Machine-learning estimates, not calculations

## α-quartz SiO2, interstitial Cr next to interstitial Na
surrogate HSE06 results
remark: shallow levels aren't counted
ε(+1/0) referenced to the valence band edge: 5.82 eV